{"formula": "BaGaIrO6", "sg": "P312", "xc": "ML-DFT-r2SCAN", "incompressibility [GPa]": 92}
{"formula": "Y4Nb2GaSiC4", "sg": "R-3m", "xc": "ML-DFT-r2SCAN", "incompressibility [GPa]": 126}
{"formula": "CdMnSbO6", "sg": "P-31c", "xc": "ML-r2SCAN+U", "incompressibility [GPa]": 133}
{"formula": "LiIr2Te4", "sg": "R-3m", "xc": "ML-r2SCAN+rVV10", "incompressibility [GPa]": 57}
{"formula": "Ba3Sn3N4", "sg": "C2/m", "xc": "ML-DFT-PBEsol", "incompressibility [GPa]": 41.2}
{"formula": "Ti2V2O9", "sg": "C2/c", "xc": "ML-r2SCAN+U", "incompressibility [GPa]": 133}
{"formula": "CaCu6Ge2C3", "sg": "P3m1", "xc": "ML-DFT-r2SCAN", "incompressibility [GPa]": 115}
{"formula": "Mo2Be3Al", "sg": "P63/mmc", "xc": "ML-r2SCAN+rVV10", "incompressibility [GPa]": 195}